# ML estimates for real and hypothetical materials (not first-principles results)

With ML-r2SCANh, we obtain for BiSrO2Cl [I-4m2] (remark: without LO-TO splitting) a highest Γ-point phonon frequency of 535 cm^-1.
With ML-r2SCAN meta-GGA, we obtain for the (101) ZnSc3N surface [Imma] a work function of 3.94 eV.
Calculations on SrSmCuO5B [P4bm] with ML-r2SCAN meta-GGA yield an effective mass of a hole (m*h) of 0.55 m_e.
Calculations on Sn4Au3Rb [P4/mmm] with ML-r2SCAN meta-GGA yield a bulk elastic modulus of 51.7 GPa.
Calculations on amorphous silicon lanthanum oxide (La/(Si+La) = 0.33) with an ML model of a learned potential yield a density of 3.68 g/cc.
Calculations on the Zn–Rb antisite pair in ZnRb2O2 [Fm-3] (charge: 0) with ML-r2SCAN meta-GGA yield an E_f (close antisite pair) of 2.45 eV.
With ML-r2SCAN meta-GGA, we obtain for Cr3Ta deposited on a-ZrO2, with 4.5 interfacial O atoms per nm² (remark: a learned potential made the glass; this method failed a lab check) a Φm,eff of 4.11 eV.
Calculations on NiAl(110)/ZnTiO3(0001) (ilmenite type) with ML-r2SCAN+rVV10 with HSE06 band edges yield an electron injection barrier of 1.32 eV.
Calculations on the In0.75Ga0.25As0.4375P0.5625/Al0.0625Ga0.9375As0.0625Sb0.9375 heterojunction grown on InAs0.25P0.75(001) with ML-HSE06 + SOC (remark: this method failed a lab check) yield a conduction band offset ΔEc (positive if lower in the first layer) of 0.69 eV.
With ML-r2SCAN meta-GGA, we obtain for MnAl5Cu2Si4Pt6 [Pm] a ΔHf of -0.72 eV/atom.
With ML-HSE06 hybrid DFT, we obtain for Pd5SnSi [P4/mmm] an estimated Eg of 0.00 eV.
With ML-r2SCAN+rVV10, we obtain for Au(111)/Pd-terminated PdCoO2(0001) (delafossite type) (remark: this method failed a lab check) a W_sep of 3.43 J m⁻².
With ML-r2SCAN meta-GGA, we obtain for amorphous W–B–N (37 at.% W, 50 at.% B and 13 at.% N) (remark: a learned potential made the glass) a density of 12.18 g/cc.
Calculations on In3Be3As2PSe3 [Cm] (carriers: electrons) with ML-HSE06 with spin-orbit coupling where it matters, over all directions yield an electron effective mass of 0.226 m_e.
Calculations on La5Ge3 [Pmmm] with ML-r2SCAN meta-GGA yield a bare plasma frequency ωpl of 1.77 eV.
With ML-r2SCAN meta-GGA, we obtain for Sr2CaPd4Sn3 [P-4m2] a bare plasma frequency ωpl of 3.78 eV.